Surrogate-model predictions for real and hypothetical materials (not calculations):

Sr3CaPa2Al2S12 [P21/c] / ML-r2SCAN shifted to the HSE06 gap / refractive index at long wavelengths 2.33
Fe2Re3NiF18 [R-3] / ML-r2SCAN+U / electron mass (in the ab plane) 15.0 m_e
Rb2TlCdGaGeTe7 [I222] / ML-r2SCAN+rVV10 shifted to the HSE06 gap / estimated onset above band gap 0.495 eV
Zn3CdTeS3 [P-1], S_i / ML-r2SCAN+rVV10 with HSE06 band edges (remark: further charges may be stable) / transition level below conduction band (+1/0) 1.95 eV